Surrogate-model predictions

trigonal ThCu2P2(0001) with an orthorhombic NiGe(101) overlayer by ML-r²SCAN+rVV10 (remark: this method failed a lab check: work of separation) -> ideal work of separation (W_sep) 1.87 J/m²
cubic CaS(100) with a tetragonal ZrAl3(001) overlayer by ML-r²SCAN+rVV10 (remark: this method failed a lab check: work of separation) -> ideal work of separation (W_sep) 1.29 J/m²
Pm-3m RbAu(110) on I-42d ZnCN2(110) by ML-r²SCAN+rVV10 -> ideal work of separation (W_sep) 0.61 J/m²
Fm-3m Pd(110) on P-62m TaN(10-11) by ML-r²SCAN+rVV10 -> ideal work of separation (W_sep) 3.53 J/m²
tetragonal NaMgAs(001) with a cubic GeTe(100) overlayer by ML-r²SCAN+rVV10 -> ideal work of separation (W_sep) 0.53 J/m²
tetragonal MgF2(101) with a cubic LaMg2(111) overlayer by ML-r²SCAN+rVV10 (remark: this method failed a lab check: work of separation) -> ideal work of separation (W_sep) 0.7 J/m²
hexagonal MoS2(0001) with a cubic Nb(110) overlayer by ML-r²SCAN+rVV10 (remark: this method failed a lab check: work of separation) -> ideal work of separation (W_sep) 1.77 J/m²
cubic IrAs3(110) with a cubic Au(110) overlayer by ML-r²SCAN+rVV10 (remark: this method failed a lab check: work of separation) -> ideal work of separation (W_sep) 2.04 J/m²